Estimated by a model fitted to DFT

## wurtzite ZnO in P63mc, C on O's site next to a vacancy of O
surrogate HSE06 results
remark: shallow levels aren't counted
transition level above valence band (+4/+2): 0.05 eV

## β-Si3N4, substitutional Sn on the Si site in the first coordination shell of a single Cd atom replacing Si
ML-predicted HSE06 results
association energy for Cd_Si(0) + Sn_Si(0) → Cd_Si–Sn_Si(0): 0.17 eV

## wurtzite GaN, La substituting for Ga next to the O interstitial
ML-HSE06 results
binding energy when E_F lies at mid-gap: 0.48 eV

## orthorhombic Si2N2O, I interstitial [-1]
ML-estimated r2SCAN results
kinetic barrier to long-range diffusion: 0.8 eV